These calculated values have been blurred a little, so none is exact.

We consider tin replacing silicon at site 1 (surrounded by 1 Ge and 3 Si) in atomic layer 3 of sample 13 of an amorphous Ti₀.₅₀(Si,Ge)0.50 contact on Si₀.₅Ge₀.₅, for which the approximate r2SCAN (Ansatz, on VASP's structure, force limit: 0.01, spin orbit: False) E_seg (bulk → site) is 0.1 eV.
The approximate DFT-HSE06 number for the segregation energy from bulk GaN of P replacing N at the interface between AlN and the GaN(0001) substrate (2.85×10¹⁴/cm²) is 0.0 eV.
At the approximate r2SCAN+rVV10 level, the work of interfacial separation per unit area for Bi(0001) on BeAl2O4(100) (olivine structure) (remark: this method failed a lab check: a work of adhesion's change between two substrates) is about 0.8 J/m2.
Q: What is the approximate DFT-HSE06 E(2-/4-) - E_VBM for Ge on Al's site next to Ge on Al's site in alpha-Al2O3 (R-3c) (remark: some electrons of Ge_Al–Ge_Al(-4) may be the host's own)? A: 7.6 eV.
Based on approximate r2SCAN+rVV10 with HSE06 band edges, the n-type barrier height for R-3m B13C2(01-12) on P63mc GaN(11-20) (remark: this method failed a lab check: a barrier's change between two metals on one substrate) is estimated at 0.9 eV.
Our approximate DFT-HSE06 estimate of the pair binding energy for neutral pair from neutral constituents (positive means attraction) for a nearest-neighbor Mg_Al–Ti_Al pair in corundum (alumina) is 3.92 eV.
The table lists the approximate DFT-r2SCAN vacancy formation energy for diffusion of the Ag_Ir-V_Ir complex in fcc iridium (Fm3̄m) as about 1.79 eV.
Entry for B substituting for Al, Ga or In at the In₀.₅Al₀.₅As/In₀.₅Ga₀.₅As(001) interface (0.72×10¹⁴/cm²): approximate DFT-r2SCAN segregation energy from bulk In₀.₅Al₀.₅As = about -0.04 eV.
The approximate DFT-HSE06 data give the migration barrier in the (0 0 1) plane for hafnium interstitial migration in rhombohedral yttrium oxyfluoride (R3̄m, charge state +2, unpaired electrons: 2) (remark: If the spin changes on the way, to 0 unpaired electrons, the barrier in r2SCAN could be as low as 3.91 eV) as 4.29 eV.
Approximate r2SCAN (VASP, on a learned potential's structure, cutoff ev: 450, grain ang: 13, mesh ang: 32, relaxed ang: 9, semicore: True) segregation energy normalised per defect for a Σ7(123) grain boundary in Mo, second form, with C in hole 1 and C for its tight atom: about -2.2 eV.
We report the approximate DFT-r2SCAN E_seg at the most stable site for tungsten in silver at 450 K as about -0.15 eV.
The p-type barrier height that approximate r2SCAN with HSE06 band edges assigns to La₃In in contact with c-BN(001) (remark: this method failed its lab check) is 1.08 eV.
Approximate DFT-r2SCAN E(2+/1+) - E_VBM for a nearest-neighbor As_N–Liᵢ pair in α-gallium nitride: about -0.9 eV.
At the approximate DFT-r2SCAN level, the change in band lineup (Al₀.₂₅Ga₀.₇₅N minus GaN) for substitutional Sc on the Al or Ga site at the Al₀.₂₅Ga₀.₇₅N/GaN(0001) heterointerface (0.95×10¹⁴/cm²) is -0.01 eV.
